The (010) face of KLiMoO4·H2O in Pbca (from the bulk band edges) was studied in ML-DFT (r2SCAN), where its ionization energy equals 6.7 eV.

The (010) face of C6H5K2HgO7 in P-1 (from the bulk band edges) was studied in ML-hybrid DFT (HSE06), where its ionization energy equals 6.4 eV.

The (110) face of CaMg4Os2H13 in P-1 (from the bulk band edges) was studied in ML-hybrid DFT (HSE06), where its ionization energy equals 5.0 eV.

Within ML-hybrid DFT (HSE06), the (40-1) face of MnPSO7 in C2/m (from the bulk band edges) is found to have an ionization energy of 9.9 eV.

The (10-11) face of Sr6GaMo3N11 in P6_3/mcm (from the bulk band edges) was studied in ML-DFT (r2SCAN), where its ionization energy equals 3.7 eV.

Within ML-hybrid DFT (HSE06), the (0001) face of ZnIn2SnO6 in P-3m1 (from the bulk band edges) is found to have an ionization energy of 8.3 eV.

The (11-20) face of TeAl2Bi2 in R3m (from the bulk band edges) was studied in ML-r²SCAN+rVV10, where its ionization energy equals 4.6 eV.

Within ML-DFT (r2SCAN), the (100) face of Ag3AsS4 (silver tetrathioarsenate) in Pmn2_1 (from the bulk band edges) is found to have an ionization energy of 5.8 eV.

Within ML-DFT (r2SCAN), the (101) face of Sr3RuF10 in I4_1/amd (from the bulk band edges) is found to have an ionization energy of 6.2 eV.

The (10-11) surface of Li4Y3BiS8 in R-3m (from the bulk band edges) was studied in ML-r²SCAN+rVV10, where its ionization energy equals 5.4 eV.

The (001) surface of C20H18N2O8 in P-1 (from the bulk band edges) was studied in ML-DFT (r2SCAN), where its ionization energy equals 5.7 eV.

The (10-10) face of SiTe2 (silicon ditelluride) in P3_221 (from the bulk band edges) was studied in ML-hybrid DFT (HSE06), where its ionization energy equals 5.6 eV.

Within ML-DFT (r2SCAN), the (110) face of NiPtHfO6 in P4_2nm (from the bulk band edges) is found to have an ionization energy of 6.7 eV.

The (10-1) face of Fe3Co2SbAu4O12 in P2/m (from the bulk band edges) was studied in ML-DFT (r2SCAN), where its ionization energy equals 5.2 eV.

The (100) face of Bi2TeO6 in P2_12_12_1 (from the bulk band edges) was studied in ML-hybrid DFT (HSE06), where its ionization energy equals 6.8 eV.

The (30-2) surface of CuGeO3 in C2/m (from the bulk band edges) was studied in ML-hybrid DFT (HSE06), where its ionization energy equals 8.1 eV.

Within ML-DFT (r2SCAN), the (10-12) face of SrNb2O6 (strontium metaniobate) in P6_3/mcm (from the bulk band edges) is found to have an ionization energy of 7.6 eV.

Within ML-r²SCAN+rVV10, the (011) face of Al2GeTe4 in Cccm (from the bulk band edges) is found to have an ionization energy of 5.5 eV.

Within ML-DFT (r2SCAN), the (100) face of C17H16O3 in P2_1 (from the bulk band edges) is found to have an ionization energy of 5.3 eV.

Within ML-r²SCAN+U, the (12-1) face of Sr2MnWO6 in P2_1/c (from the bulk band edges) is found to have an ionization energy of 5.5 eV.

The (001) face of MgPa2O6 in C2/m (from the bulk band edges) was studied in ML-hybrid DFT (HSE06), where its ionization energy equals 7.0 eV.

The (001) face of Ba2Bi2O5 in P2_1/m (from the bulk band edges) was studied in ML-hybrid DFT (HSE06), where its ionization energy equals 4.9 eV.

Within ML-hybrid DFT (HSE06), the (102) face of MgHgTe2 in I-42d (from the bulk band edges) is found to have an ionization energy of 5.9 eV.

Within ML-hybrid DFT (HSE06), the (10-10) surface of La3NbO4Cl6 in P63/m (from the bulk band edges) is found to have an ionization energy of 9.1 eV.